Surrogate-model predictions

## P6/mmm YSi2(10-10) on R-3 In6WO12(11-20)
ML-predicted r2SCAN+rVV10 results
remark: this method failed a lab check: work of separation
W_sep: 1.3 J m⁻²

## PtAl(110) grown on Pt(111)
ML-predicted r2SCAN+rVV10 results
W_sep: 3.88 J m⁻²

## RuS2(100) grown on SiS2(010)
ML-predicted r2SCAN+rVV10 results
W_sep: 0.76 J m⁻²

## Pnma Co2Si(001) on P63/mmc Cr2AlC(0001)
ML-predicted r2SCAN+rVV10 results
W_sep: 5.03 J m⁻²

## NdZn(100) grown on β-W(110)
ML-predicted r2SCAN+rVV10 results
W_sep: 3.73 J m⁻²

## R-3m RbHoSe2(10-14) on Pnma MgB4(101)
ML-predicted r2SCAN+rVV10 results
W_sep: 1.37 J m⁻²

## I-4 Ti3Ge(101) on Pna21 MgGeN2(010)
ML-predicted r2SCAN+rVV10 results
remark: this method failed a lab check: work of separation
W_sep: 3.2 J m⁻²

## Fm-3m Co2MnGa(110) on C2/m Ti8Se3(001)
ML-predicted r2SCAN+rVV10 results
W_sep: 3.32 J m⁻²